tetragonal SrLa₃ in I4/mmm, (001) face
functional: ML-r2SCAN meta-GGA
surface energy: 0.6 J/m²

trigonal Ta₄Ba₅O₁₅ in P-3m1, point defect V_Ba, at the chemical potential limit most favorable to the defect
functional: ML-r²SCAN with HSE06 band edges
remark: further charges may be stable
formation energy with Fermi level in mid gap: 0.8 eV

non-crystalline B₂O₃-SrO (molar ratio 75.4:24.6)
functional: ML-r²SCAN with HSE06's shift
remark: a learned potential made the glass; this method failed a lab check
predicted Tauc gap: 7.2 eV

rhombohedral diindium trioxide in R-3m, (0001) face
functional: ML-r²SCAN+rVV10
surface energy: 0.2 J/m²

monolayer ZrSe2 on Os(0001)
functional: ML-r²SCAN+rVV10 with HSE06 band edges
remark: this method failed a lab check
electron barrier: 0.4 eV

tetragonal RhNi₂Mn in P4/mmm, (110) face
functional: ML-r2SCAN meta-GGA
work function: 4.4 eV

Os(0001) on Sc-ended ScB2(0001) (aluminium diboride structure)
functional: ML-r²SCAN+rVV10
remark: this method failed a lab check
work of separation: 4.8 J/m²

amorphous Be₀.₉Si₀.₁O₁.₁/4H-SiC heterojunction
functional: ML-r²SCAN with hybrid band edges
remark: a learned potential made the glass; this method failed a lab check
electron barrier: 2.2 eV

MnZnAl4 in R3c
functional: ML-r2SCAN meta-GGA
resistivity at 300 K: 38 μΩ cm

orthorhombic Sr₃SiO(100)/orthorhombic SrSi₆N₈(100) stack
functional: ML-r²SCAN+rVV10
remark: this method failed a lab check
work of separation: 1.9 J/m²

rhombohedral Rh₃CuZr₂ in R-3m, (0001) face
functional: ML-r2SCAN meta-GGA
work function: 3.6 eV

monoclinic Al₁₃Mg₂₀Ba₅ in C2/m
functional: ML-r2SCAN meta-GGA
predicted band gap: 0.0 eV

HgₓZn₁₋ₓSe (x = 0.25)/Cd₀.₀₆₂₅Mg₀.₉₃₇₅S₀.₈₁₂₅Te₀.₁₈₇₅ grown on InP(001)
functional: ML-HSE06+SOC
remark: this method failed a lab check
hole barrier from the first layer into the second: 0.6 eV

tetragonal Ca₄Sb₂S in I-42d
functional: ML-r2SCAN meta-GGA
electronic permittivity by r2SCAN: 8

triclinic Ca₂₄H₃₅I₂PO₅ in P1
functional: ML-r²SCAN+rVV10
hole mass: 8 m_e

orthorhombic magnesium selenate in Pnma
functional: ML-r²SCAN+U and HSE06
static dielectric constant: 7

MgTi4C2N3 in P63/mmc
functional: ML-r2SCAN meta-GGA
bulk modulus: 255 GPa

orthorhombic InScS₃ in Pnma, (001) face
functional: ML-r2SCAN meta-GGA
ionization potential: 6.7 eV

Be3Pt on amorphous ZrO2 with 4.5 O/nm² between them
functional: ML-r2SCAN meta-GGA
remark: a learned potential made the glass
unrelaxed work of separation: 4.2 J/m²

trigonal CaCd₂P₂(10-11)/SiC(100) [F-43m] interface
functional: ML-r²SCAN+rVV10 with HSE06 band edges
valence offset (film less substrate): 0.8 eV

Ni(111) bonded to bismite-structured Bi₂O₃(−101)
functional: ML-r²SCAN+rVV10 with HSE06 band edges
electron barrier: 1.5 eV

orthorhombic AlBaLiTe₃ in Cmcm, point defect Liᵢ, at the chemical potential limit most favorable to the defect
functional: ML-r²SCAN+rVV10 with HSE06 band edges
remark: further charges may be stable
formation energy with Fermi level in mid gap: 0.2 eV

tetragonal Rh₄Nb₅P₄ in I4/m
functional: ML-r²SCAN, quasi-harmonic to first order
mean linear thermal expansion at 300 K by r2SCAN: 8 10⁻⁶/K

Na2Ni3O5 in P-1
functional: ML-r²SCAN+U
remark: without LO-TO splitting
highest zone-center phonon frequency: 586 cm⁻¹